Approximate values: calculated results with some random noise added.

This section concerns the Ta/CdSe (101̄0) metal-semiconductor junction (remark: this method failed a lab check: a barrier's change between two contacts on one III–V crystal; this method failed a lab check: a barrier's change between two nitrides or other such compounds on Si or Ge), whose barrier height ΦBp in approximate r2SCAN with HSE06 band edges is 1.74 eV.
The energy difference ΔE for Si-site substitution in bulk-like Si, measured from the main interface site for Zn_Ge or Zn_Si at the Si₀.₇₅Ge₀.₂₅/Si(001) interface (impurity sheet density 1.69×10¹⁴ cm⁻²) (remark: the alloy is an ordered stand-in), according to approximate HSE06, is about 0.30 eV.
The approximate r2SCAN (VASP, relaxed, k points: 3) prediction for the segregation energy relative to the bulk of B for Ge in the film (site 5, with 2 Ti, 2 Ge and 2 Si as neighbours) at a contact of amorphous Ti0.50(Si,Ge)0.50 on Si0.5Ge0.5, wide sample 9 is about 0.01 eV.
With exchange and correlation described by approximate PBE0, the complex binding energy (energy released on pairing) for Al_B′ + C_B× -> (Al_B–C_B)′ for Al on B's site next to C on B's site in h-BN (P63/mmc) is about 1.1 eV.
Our approximate HSE06 estimate of the complex binding energy (energy released on pairing) for neutral defects for the (Hᵢ–F_O) defect complex in ordered Hf₀.₅Zr₀.₅O₂ (Pc, ordered alloy phase) is about 3.21 eV.
Checked the approximate r2SCAN 3D migration energy barrier Em for vacancy-assisted diffusion of substitutional tungsten on zirconium sites in zirconium nitride (Fm3̄m, rock-salt) (remark: The lowest form has the vacancy as far from the guest as the definition allows, so they may repel, and be kept together only by the definition) and got 3.77 eV.
We report the approximate r2SCAN (Ansatz, on VASP's structure) electron barrier height shift for B replacing Ge in layer 1 at an amorphous Ti₀.₃₃(Si,Ge)0.67 contact to Si₀.₅Ge₀.₅ (sample 2, site 3, nearest neighbours: 1 Ti, 2 Ge, 1 Si) as -0.12 eV.
